Machine-learning estimates, not calculations

* baddeleyite-type HfO2, (Al_Hf–N_i) defect complex: ML-predicted HSE06 (remark: shallow levels aren't counted) (2-/4-) CTL above the VBM 4 eV
* SiC [P63mc], diffusion of interstitial Ti, 4H, q = +1: ML-estimated HSE06 migration barrier 2.84 eV
* diamond cubic Si [Fd-3m], Ag on Si's site next to interstitial Cl: ML-estimated HSE06 (remark: shallow levels aren't counted) (1+/0) CTL below the CBM 0.76 eV
* bixbyite In2O3 [Ia-3], (N_i–Na_i) defect complex: ML-estimated HSE06 E_b for N_i^× + Na_i^• -> (N_i-Na_i)^• (> 0 is attractive) 0.3 eV
* cubic GaAs, (Hf_Ga–Zr_Ga) defect complex: ML-estimated HSE06 E_b for Hf_Ga^• + Zr_Ga^• -> (Hf_Ga-Zr_Ga)^•• (> 0 is attractive) -0.24 eV
* wurtzite GaN, (Cd_Ga–Na_i) defect complex: ML-predicted HSE06 (remark: shallow levels aren't counted) (1+/0) CTL above the VBM 0.04 eV
* ZnTe [F-43m], Sr on Zn's site next to Ta on Zn's site: ML-HSE06 E_b for Sr_Zn^× + Ta_Zn′ -> (Sr_Zn-Ta_Zn)′ (> 0 is attractive) 0.08 eV
* wurtzite AlN [P63mc], (Mn_Al–Si_Al) defect complex: ML-predicted HSE06 (remark: shallow levels aren't counted) (3+/2+) CTL above the VBM 0.03 eV
* BN [F-43m], (S_N–Sn_B) defect complex: estimated HSE06 (remark: shallow levels aren't counted) (2+/0) CTL above the VBM 3.83 eV
* rutile GeO2, (Fe_Ge–K_Ge) defect complex: ML-predicted HSE06 E_b for E_F at the VBM (> 0 is attractive) 0.36 eV
* hexagonal La2O3 [P-3m1], (S_O–Sr_La) defect complex: ML-estimated HSE06 E_b for S_O^•••••• + Sr_La′ -> (S_O-Sr_La)^••••• (> 0 is attractive) 1.31 eV
* ZnO [P63mc], diffusion of interstitial N, wurtzite, q = 0: surrogate r2SCAN migration barrier 1.69 eV
* AlLaO3 [R-3c], diffusion of interstitial Sc, rhombohedral, q = +3: estimated HSE06 migration barrier 1.9 eV
* C [Fd-3m], (In_C–O_C) defect complex: ML-HSE06 E_b for neutral defects (> 0 is attractive) 5.68 eV
* ZrHfO4 [Pc], (Ga_Hf–Li_i) defect complex, an ordered alloy: ML-HSE06 (remark: shallow levels aren't counted) (0/2-) CTL below the CBM 0.48 eV
* rutile TiO2, (Al_Ti–La_Ti) defect complex: surrogate HSE06 (remark: shallow levels aren't counted) (0/2-) CTL above the VBM 0.76 eV